Surrogate-model predictions

Formula & Theory & Remark & Result \\
\hline
Ca(001)/BaO-terminated cubic perovskite-type BaZrO₃(001) stack & ML-r2SCAN+rVV10 & this method failed a lab check: a work of adhesion's change between two substrates & interface separation energy 0.6 J/m^2 \\
Al(110) covered by TaNi₂(001) & ML-r2SCAN+rVV10 & - & work of separation per unit area 3.93 J/m^2 \\
Bi(0001)/SiO₂(100) (rutile type) stack & ML-r2SCAN+rVV10 & this method failed a lab check: a work of adhesion's change between two substrates & interface separation energy 0.28 J/m^2 \\
PbTe(100) covered by cubic GaN(110) & ML-r2SCAN+rVV10 & - & work of separation per unit area 1.06 J/m^2 \\
NdRhO₃(001) covered by Al(100) & ML-r2SCAN+rVV10 & this method failed a lab check: work of separation & work of separation per unit area 3.25 J/m^2 \\
RbGeI₃(100) covered by SrMg(100) & ML-r2SCAN+rVV10 & this method failed a lab check: work of separation & work of separation per unit area 1.52 J/m^2 \\
ZrB₂(0001) covered by TiTc(100) & ML-r2SCAN+rVV10 & - & work of separation per unit area 6.05 J/m^2 \\
CaSe(100) covered by MgTa₂O₆(100) & ML-r2SCAN+rVV10 & - & work of separation per unit area 0.5 J/m^2 \\
Co₂FeAl(111) covered by NiSb(101̄0) & ML-r2SCAN+rVV10 & - & work of separation per unit area 2.86 J/m^2 \\
NiS(022̄1) covered by Pd₃Sn(110) & ML-r2SCAN+rVV10 & - & work of separation per unit area 2.22 J/m^2 \\
CaO(100) covered by GdSb(100) & ML-r2SCAN+rVV10 & this method failed a lab check: work of separation & work of separation per unit area 0.81 J/m^2 \\